compound & symmetry & method & remark & result \\
\hline
NiB36N36 & No. 12 & ML-DFT (r2SCAN) & - & tensile modulus 225 GPa \\
PbF4 & No. 223 & ML-r²SCAN+U+rVV10 and HSE06 & - & band center of the strongest IR absorption 491 1/cm \\
Ga(010) on a shcherbinaite-structured V2O5(001) substrate & - & ML-r²SCAN+rVV10 & this method failed a lab check & work of adhesion (lesser of the work of separation and twice the metal surface energy) 1.0 J/m2 \\
GaCu2NiLa & No. 44 & ML-DFT (r2SCAN) & - & longitudinal speed of sound 4.1 km s⁻¹ \\
Zn7Sr4O11 & No. 38 & ML-DFT (r2SCAN) & - & cohesive energy per atom 4.3 eV per atom \\
CuPdTa & No. 187 & ML-DFT (r2SCAN) & - & absorption cross section per particle volume (C_abs/V) for a small sphere immersed in water, 400 to 700 nm 12 μm²/μm³ \\
Ta3Ti3Al2GaO18 & Cc & ML-r²SCAN shifted to the HSE06 gap & - & optical absorption coefficient for vertical transitions at a wavelength of 589 nm 0 per μm \\
W7Nb & No. 229 & ML-DFT (r2SCAN) & - & average phonon frequency 170 1/cm \\
Nb2TaB6 & No. 191 & ML-DFT (r2SCAN) & - & imaginary dielectric function ε2 (interband only) at 0.5 eV 65 \\
W2Mo3Na5Rb5S20 & No. 21 & ML-r²SCAN with spin–orbit coupling & - & spin-splitting parameter α of the conduction band 0.071 eV Å \\
Pd8MoLaAc & No. 160 & ML-DFT (r2SCAN) & - & tensile modulus 124 GPa \\
Ca3Ge2 & No. 96 & ML-DFT (r2SCAN) & - & lightness (L*) 75 \\